# Output of a DFT surrogate for known or invented materials

- Y2NiTe [Cmcm]: ML-r2SCAN+rVV10 universal anisotropy factor A_U 0.81
- ErMgIn [R-3m]: ML-r²SCAN universal anisotropy factor A_U 0.248
- Zr9FeMo2 [P6_3/mmc]: ML-r²SCAN universal anisotropy factor A_U 0.207
- TiAl3Zn4Ni2Ag6 [P4/nmm]: ML-r²SCAN universal anisotropy factor A_U 3.1
- Yb3V2Ga2Rh3S16 [P42/m]: ML-r²SCAN universal anisotropy factor A_U 0.34
- Ti3Pd3Au2 [P4/mmm]: ML-r²SCAN universal anisotropy factor A_U 2.66
- LaHf4N4 [I4/m]: ML-r²SCAN universal anisotropy factor A_U 0.124
- Sn2PF6 [F-43m]: ML-r2SCAN+rVV10 universal anisotropy factor A_U 2.17
- Ti8Cr7FeBi8 [P4/mmm]: ML-r²SCAN universal anisotropy factor A_U 0.279
- BaHg2La2 [P-3m1]: ML-r2SCAN+rVV10 universal anisotropy factor A_U 0.78
- SrRuGe3 [I4mm]: ML-r²SCAN universal anisotropy factor A_U 0.132
- In2AlN3 [I-4m2]: ML-r2SCAN+rVV10 universal anisotropy factor A_U 1.11
- Pr3InC [Pm-3m]: ML-r2SCAN+rVV10 universal anisotropy factor A_U 0.036
- Ba6SbIn [Amm2]: ML-r²SCAN universal anisotropy factor A_U 0.80
- RbBeScSe3 [Cmcm]: ML-r2SCAN+rVV10 universal anisotropy factor A_U 1.56
- Ga7O4(PO4)4 [P-1]: ML-r²SCAN universal anisotropy factor A_U 0.78